crystal  symmetry  method  remark  result
copper nickel manganese oxide (Cu2NiMn3O8)  C2/m  ML-r²SCAN+U  -  shear modulus 57 GPa
amorphous Hf65Te35 oxynitride with 17% N  -  ML-r2SCAN  a learned potential made the glass  static dielectric constant 19.9